ML estimates for possibly hypothetical materials (not calculations).

Ba$_{2}$AlIO$_{6}$(1 1 0) slab in Fm$\bar{3}$m, #225 by ML-DFT (r2SCAN) => E$_{surf}$ 0.73 J m⁻²
SrSnSi$_{3}$O$_{9}$ in P$\bar{6}$c2, #188, Si-on-Sn antisite defect, in the growth environment that most promotes this defect by ML-r2SCAN with HSE06 band edges (remark: further charges may be stable) => energy of defect formation with the Fermi level at the gap centre 0.78 eV
Na$_{3}$(NO$_{3}$)$_{2}$(N$_{3}$) in Cmc2$_{1}$, #36, (1 1 0) surface, from the bulk band edges by ML-hybrid DFT (HSE06) => valence band maximum below the vacuum level 6.89 eV
CuInSeS in Cc, Mg on In's site by ML-r2SCAN with HSE06 band edges (remark: further charges may be stable) => acceptor ionization energy (-1/0) 0.03 eV
AgMg(110) in contact with TiSi-terminated Ti$_{5}$Si$_{3}$(0001) by ML-r2SCAN+rVV10 (remark: this method failed a lab check) => interfacial work of separation 2.14 J m⁻²
amorphous La$_{2}$O$_{3}$–WO$_{3}$ (69.5 mol% La$_{2}$O$_{3}$, 30.5 mol% WO$_{3}$) by ML-r2SCAN+rVV10 (remark: a learned potential made the glass) => elastic modulus 73 GPa
ErBi/AlGaSb$_{2}$(110) interface by ML-r2SCAN with HSE06 band edges (remark: this method failed a lab check; 4f levels left out) => E$_{c}$ − E$_{F}$ at the interface 0.46 eV
SrTe$_{2}$O$_{8}$·H$_{2}$O(0 1 0) slab in P$\bar{1}$, #2, from the bulk band edges by ML-DFT (r2SCAN) => valence band maximum below the vacuum level 7.43 eV
HfPdPt$_{2}$ in P4/mmm, #123, neutral Hf-site vacancy, Hf-rich limit by ML-DFT (r2SCAN) => E$_{form}$ 4.20 eV
Ni(001) in contact with ZnF$_{2}$(110) by ML-r2SCAN+rVV10 with HSE06 band edges => E$_{c}$ − E$_{F}$ at the interface 1.71 eV
C$_{28}$H$_{38}$Br$_{2}$Cu$_{2}$N$_{2}$P$_{2}$PtS$_{2}$ in P$\bar{1}$, #2 by ML-r2SCAN+rVV10 => B$_{0}$ 11.9 GPa
Al$_{3}$CoNi$_{2}$Sn$_{3}$ in P$\bar{6}$2m, #189 by ML-DFT (r2SCAN) => ω$_{p}$ 4.22 eV